Ca2LaNbO6 (R3), substitutional vanadium on the Nb site, optimal growth conditions for forming the defect | ML-r2SCAN with HSE06 band edges (remark: further charges may be stable) | charge-state 0 formation energy (EF at the VB maximum): 0.94 eV
SrCaSe2 (I41/amd), substitutional Co on the Ca site, optimal growth conditions for forming the defect | ML-r2SCAN with HSE06 band edges (remark: further charges may be stable) | charge-state 0 formation energy (EF at the VB maximum): 1.14 eV
CaCuP (P63/mmc), substitutional vanadium on the Ca site, optimal growth conditions for forming the defect | ML-r2SCAN with HSE06 band edges (remark: further charges may be stable) | charge-state 0 formation energy (EF at the VB maximum): 1.37 eV
CeO2 (Fm-3m), substitutional Y on the Ce site, optimal growth conditions for forming the defect | ML-r2SCAN with HSE06 band edges (remark: further charges may be stable) | charge-state 0 formation energy (EF at the VB maximum): 1.48 eV
Cu2CdGeTeSe3 (Cm), substitutional vanadium on the Cu site, optimal growth conditions for forming the defect | ML-r2SCAN+rVV10 with HSE06 band edges (remark: further charges may be stable) | charge-state 0 formation energy (EF at the VB maximum): 1.88 eV
ZnCdSe2 (I-42d), F on Se's site, in the growth that favours it most | ML-r2SCAN with HSE06 band edges (remark: further charges may be stable) | charge-state 0 formation energy (EF at the VB maximum): 1.72 eV
ZnGa4As4S (R3m), C on S's site, in the growth that favours it most | ML-r2SCAN with HSE06 band edges (remark: further charges may be stable) | charge-state 0 formation energy (EF at the VB maximum): 2.77 eV
Cs2AgNbS4 (Fddd), H in an interstitial position, optimal growth conditions for forming the defect | ML-r2SCAN+rVV10 with HSE06 band edges (remark: further charges may be stable) | charge-state 0 formation energy (EF at the VB maximum): 2.24 eV
Bi2Te3 (R-3m), substitutional Al on the Bi site, optimal growth conditions for forming the defect | ML-r2SCAN+rVV10 with HSE06 band edges (remark: further charges may be stable) | charge-state 0 formation energy (EF at the VB maximum): 0.34 eV
AgMg2AlTe4 (I-42m), Mg on the Ag site, optimal growth conditions for forming the defect | ML-r2SCAN+rVV10 with HSE06 band edges (remark: further charges may be stable) | charge-state 0 formation energy (EF at the VB maximum): 1.70 eV
V2O5 (Cc), substitutional Si on the vanadium site, optimal growth conditions for forming the defect | ML-r2SCAN with HSE06 band edges (remark: further charges may be stable) | charge-state 0 formation energy (EF at the VB maximum): 2.20 eV
Sr5SeS4 (C2/m), substitutional N on the Se site, optimal growth conditions for forming the defect | ML-r2SCAN with HSE06 band edges (remark: further charges may be stable) | charge-state 0 formation energy (EF at the VB maximum): 1.51 eV
YZnAsO (P4/nmm), substitutional C on the As site, optimal growth conditions for forming the defect | ML-r2SCAN with HSE06 band edges (remark: further charges may be stable) | charge-state 0 formation energy (EF at the VB maximum): 3.27 eV
Ag3GaSiO5 (P3), substitutional W on the Si site, optimal growth conditions for forming the defect | ML-r2SCAN with HSE06 band edges (remark: further charges may be stable) | charge-state 0 formation energy (EF at the VB maximum): 2.88 eV
ZnO (P63mc), Pm on Zn's site, in the growth that favours it most | ML-r2SCAN with HSE06 band edges (remark: further charges may be stable) | charge-state 0 formation energy (EF at the VB maximum): 1.14 eV
Ba5Pt2O9 (P321), substitutional Cl on the O site, optimal growth conditions for forming the defect | ML-r2SCAN with HSE06 band edges (remark: further charges may be stable) | charge-state 0 formation energy (EF at the VB maximum): 2.42 eV
Al4SiO8 (C2/m), substitutional Mg on the Al site, optimal growth conditions for forming the defect | ML-r2SCAN with HSE06 band edges (remark: further charges may be stable) | charge-state 0 formation energy (EF at the VB maximum): 1.77 eV
Ca4SnP4 (P42/nmc), Sn on the P site, optimal growth conditions for forming the defect | ML-r2SCAN with HSE06 band edges (remark: further charges may be stable) | charge-state 0 formation energy (EF at the VB maximum): 1.40 eV
Ge5SeS4 (Cm), S on Se's site, in the growth that favours it most | ML-r2SCAN+rVV10 with HSE06 band edges (remark: further charges may be stable) | charge-state 0 formation energy (EF at the VB maximum): -0.04 eV
Cu2BeSiSe4 (I-42m), substitutional Al on the Si site, optimal growth conditions for forming the defect | ML-r2SCAN with HSE06 band edges (remark: further charges may be stable) | charge-state 0 formation energy (EF at the VB maximum): 0.54 eV
scheelite-type ZrGeO4, substitutional Al on the Ge site, optimal growth conditions for forming the defect | ML-r2SCAN with HSE06 band edges (remark: further charges may be stable) | charge-state 0 formation energy (EF at the VB maximum): 1.75 eV
SrGa2O4 (P21/c), substitutional Li on the Sr site, optimal growth conditions for forming the defect | ML-r2SCAN with HSE06 band edges (remark: further charges may be stable) | charge-state 0 formation energy (EF at the VB maximum): 2.44 eV
BaIn2Si3O10 (P21/m), substitutional Al on the In site, optimal growth conditions for forming the defect | ML-r2SCAN with HSE06 band edges (remark: further charges may be stable) | charge-state 0 formation energy (EF at the VB maximum): 0.64 eV
CdS (Fm-3m), H in an interstitial position, optimal growth conditions for forming the defect | ML-r2SCAN with HSE06 band edges (remark: further charges may be stable) | charge-state 0 formation energy (EF at the VB maximum): 1.57 eV